ML estimates for known or invented materials.

| Formula | Symmetry | Functional | Estimated VBM–CBM gap [eV] |
|---|---|---|---|
| C$_{2}$H$_{12}$Br$_{4}$HgN$_{6}$ | #15 | ML-HSE06 | 3.98 |
| BaAgInSe$_{3}$ | #11 | ML-HSE06 | 1.28 |
| Ba$_{5}$Sc$_{2}$Pd$_{2}$O$_{11}$Br$_{2}$ | #160 | ML-HSE06 | 3.05 |
| SbTeOF$_{7}$ | #9 | ML-HSE06 | 5.94 |
| K5Bi5Te6Se4 | Cmc21 | ML-G0W0 with spin-orbit coupling | 0.96 |
| Zn2FePbO6 | P1 | ML-HSE06 | 1.32 |
| HfGeSe | #129 | ML-HSE06 | 0.00 |
| BaGa3AlThN6 | P1 | ML-HSE06 | 3.39 |
| Li$_{4}$MnBr$_{6}$F | #216 | ML-HSE06 | 0.04 |
| Na$_{2}$SrPbBr$_{6}$ | #120 | ML-HSE06 | 4.52 |
| SnHgZn2Se4 | I-42m | ML-GW (G0W0@r2SCAN) | 1.06 |
| SrLuCuSe3 | Cmcm | ML-DD-r2SCANH with spin-orbit coupling | 2.14 |
| KZnBP2O8 | C2/c | ML-HSE06 | 6.93 |
| KLu(ZrO$_{3}$)$_{2}$ | #15 | ML-HSE06 | 5.82 |
| CaY$_{2}$BeO$_{5}$ | #62 | ML-HSE06+D3 | 5.29 |
| Cs$_{6}$K$_{2}$BaTi$_{2}$O$_{9}$ | #2 | ML-HSE06 | 4.02 |